Learned estimates of DFT results for known or invented materials:

ML-DFT (r2SCAN) gives the crystalline PbTaN2–amorphous Al2O3 interface (remark: a learned potential made the glass) a unrelaxed work of separation of 0.8 J/m².

ML-r²SCAN+rVV10 predicts that amorphous Sn54Al38In8 oxide (remark: a learned potential made the glass) has a formation energy of -2.2 eV/atom.

ML-DFT (r2SCAN) gives a (120) slab of nickel metasilicate (No. 62) an ionization energy of 6.5 eV.

ML-DFT (r2SCAN) predicts that O7 Si2 Sn2 (No. 2) has an electron effective mass of 1.7 electron masses.

ML-DFT (r2SCAN) gives La2O3-ZrO2-Ta2O5 glass (37.4 mol% ZrO2 and 7.3 mol% Ta2O5, balance La2O3) (remark: a learned potential made the glass) a static dielectric constant of 25.

ML-DFT (r2SCAN) predicts that As2 Ca5 O12 Se2 (No. 6) has a hole mass of 4 m_e.

ML-DFT (r2SCAN) predicts that Ca9HfGa12Cu14SiAg (P4/nmm) has a bulk modulus of 70 GPa.

ML-DFT (r2SCAN) gives Sr3Mn on amorphous HfO2 (remark: a learned potential made the glass; this method failed a lab check) an effective work function of 3.2 eV.